At the ML-HSE06 with spin–orbit coupling level, the Ga0.125In0.875As/In0.125Al0.875As0.6875Sb0.3125 heterojunction on a (110) GaSb substrate shows a predicted band gap Eg of In0.125Al0.875As0.6875Sb0.3125 of 1.20 eV.
At the ML-HSE06 with spin–orbit coupling level, the In0.8125Ga0.1875As0.625P0.375/In0.3125Al0.6875As0.75P0.25 heterojunction on a (001) InP substrate shows a predicted band gap Eg of In0.3125Al0.6875As0.75P0.25 of 1.74 eV.
At the ML-HSE06 with spin–orbit coupling level, the ZnTe0.5625S0.4375/Ga0.875In0.125As heterojunction on a (110) In0.325Ga0.675As substrate shows a predicted band gap Eg of In0.125Ga0.875As of 0.78 eV.
According to ML-HSE06 with spin–orbit coupling, the In0.75Ga0.25As0.75Sb0.25/GaSb0.25As0.75 heterojunction on a (001) In0.375Al0.625As substrate has a predicted band gap Eg of GaAs0.75Sb0.25 of 0.74 eV.
According to ML-HSE06 with spin–orbit coupling, the Ga0.1875In0.8125P/Ga0.25Al0.75Sb heterojunction on a (001) In0.6875Al0.3125As substrate has a predicted band gap Eg of Al0.75Ga0.25Sb of 1.12 eV.
At the ML-HSE06 with spin–orbit coupling level, the Ga0.75Al0.25N/In0.0625Al0.25Ga0.6875N heterojunction on a (0001) GaN substrate shows a predicted band gap Eg of In0.0625Al0.25Ga0.6875N of 3.45 eV.
At the ML-HSE06 with spin–orbit coupling level, the Al0.75Ga0.25As0.75Sb0.25/ZnS0.5Se0.125Te0.375 heterojunction on a (110) Si0.25Ge0.75 substrate shows a predicted band gap Eg of ZnS0.5Se0.125Te0.375 of 2.10 eV.
At the ML-HSE06 with spin–orbit coupling level, the GaP0.1875As0.8125/Ge0.5625Si0.4375 heterojunction on a (001) Si0.21875Ge0.78125 substrate shows a predicted band gap Eg of Si0.4375Ge0.5625 of 0.88 eV.